Estimates, from a fitted model

Columns: ML-estimated phonon thermal conductivity [W/(m K)]; ML-estimated highest optical mode frequency [cm⁻¹]; ML-estimated atomic volume [Å³]
K3PtH5 = 1.5 1616 17.62
Nd0.85Fe4Sb11.6Bi0.4 = 1.1 252 22.4
Ho5Ga2Si6 = 4.2 377 19.68
Bi2Te1.57Se1.43Cu0.01 = 0.8 156 31.2
P2CuSr = 3.7 343 19.80
Ca2Sb2Mg = 1.6 258 29.7
Cu0.01Bi1.9Sb0.1Te2S = 0.73 198 31.2
Si3GeP7 = 11 527 18.24
LuZn2P2 = 5.6 326 18.99
AgCdRbSb3 = 0.63 172 31.5
TiTe0.2Ni0.25S1.8 = 3.3 400 18.26
MnCuS2 = 4.3 342 18.27
AgFeGeS4 = 1.7 420 20.9
Cu3SnAs7 = 3.0 262 20.8
Re4P6S3 (space group F-43m) = 17 539 15.36
Sr2Zn4CoAs5 = 2.3 247 21.2
HfCoBi = 9 213 19.34
Yb5Sb6In0.04Ga1.96 = 1.7 195 28.0
Au0.9Co4Sb3.6Al8.4 (space group Im-3) = 2.9 391 16.97
NiS4Ti2 = 4.9 380 16.38
LaAlBi2 = 2.5 261 30.5
Cd2N2Ni = 5.9 632 13.26
GdZn2Sb2 = 2.4 188 24.9
SmCo0.518Ni0.222As1.9 = 2.6 257 19.57
FeBi2Te = 1.3 171 27.3
CsIn2Se4Hg2As3 = 0.48 281 29.7
cubic CdTi(NiSb)2 (space group F-43m, cubic) = 2.7 258 18.45
Ba2Mn3ZnAs4 = 2.7 238 23.3